ML estimates for possibly hypothetical materials:

Compound & Symmetry & Method & Elastic constant C$_{13}$ [GPa] \\
\hline
tetragonal Ca$_2$N$_2$Zn & I4/mmm, No. 139 & ML-r2SCAN meta-GGA & 42 \\
orthorhombic Mg$_3$N$_5$PSi & Pna2$_1$, No. 33 & ML-r²SCAN+rVV10 & 89 \\
tetragonal Br$_2$LaO$_2$Y & P4mm, No. 99 & ML-r²SCAN+rVV10 & 22 \\
orthorhombic In$_3$La$_3$Zn$_8$ & Immm, No. 71 & ML-r2SCAN meta-GGA & 42 \\
monoclinic C$_{18}$H$_{10}$Cr$_2$O$_6$ & P2$_1$/c, No. 14 & ML-r²SCAN+rVV10 & 9 \\
tetragonal Ti$_3$Y$_4$ & I4/mmm, No. 139 & ML-r2SCAN meta-GGA & 41 \\
monoclinic S$_5$SnY$_5$ & C2/m, No. 12 & ML-r²SCAN+rVV10 & 36 \\
BaMg2Ir & Cmcm & ML-r2SCAN meta-GGA & 29 \\
hexagonal Cu$_6$S$_8$SnW & P6$_3$mc, No. 186 & ML-r2SCAN meta-GGA & 41 \\
SrCaMg2Si2 & P-3m1 & ML-r2SCAN meta-GGA & 20 \\
tetragonal Ag$_4$F$_{10}$Se & I4/m, No. 87 & ML-r2SCAN meta-GGA & 64 \\
monoclinic CuO$_{12}$V$_5$ & C2, No. 5 & ML-r²SCAN+U & 51 \\
tetragonal Al$_2$HfNTa$_4$ & I4mm, No. 107 & ML-r2SCAN meta-GGA & 146 \\
rhombohedral AsGeSbZn & R3m, No. 160 & ML-r²SCAN+rVV10 & 31 \\
triclinic Cu$_3$Se$_3$TaTe & P$\bar{1}$, No. 2 & ML-r2SCAN meta-GGA & 18 \\
CuPtSb & P4/nmm & ML-r2SCAN meta-GGA & 112 \\